Machine-learning estimates for possibly hypothetical materials (not simulated directly)

At the ML-DFT (r2SCAN) level, the bismuth tin telluride Bi6SnTe10 (R-3m) shows a r2SCAN electronic dielectric constant of 26.2.
At the ML-DFT (r2SCAN) level, NaInBN5 (P1) shows a r2SCAN electronic dielectric constant of 3.81.